Neural-network predictions for possibly hypothetical materials (not simulated directly)

[an ML model of a dielectric-dependent hybrid + SOC] β-AlIn0.5Ga0.5O3/β-Al1.25In0.5Ga0.25O3 on β-Ga2O3(010) (remark: this method failed a lab check): valence band step from β-Al1.25In0.5Ga0.25O3 to β-AlIn0.5Ga0.5O3 = 0.09 eV
[an ML model of a dielectric-dependent hybrid + SOC] interface of β-(Al0.625Ga0.375)2O3 with β-Al0.5In0.25Ga1.25O3, strained to β-AlGaO3 (001) (remark: this method failed a lab check): valence band step from β-Al0.5In0.25Ga1.25O3 to β-Al1.25Ga0.75O3 = -0.32 eV
[an ML model of a dielectric-dependent hybrid + SOC] interface of PbZr0.5Hf0.5O3 with Sr0.5Ca0.5Zr0.75Ti0.25O3, strained to Ca0.5Pb0.5ZrO3 (001) (remark: this method failed a lab check): valence band step from Sr0.5Ca0.5Zr0.75Ti0.25O3 to PbZr0.5Hf0.5O3 = 1.08 eV
[an ML model of a dielectric-dependent hybrid + SOC] β-Al0.75In0.5Ga0.75O3/β-AlIn0.5Ga0.5O3 on β-AlGaO3(−201) (remark: this method failed a lab check): valence band step from β-AlIn0.5Ga0.5O3 to β-Al0.75In0.5Ga0.75O3 = 0.07 eV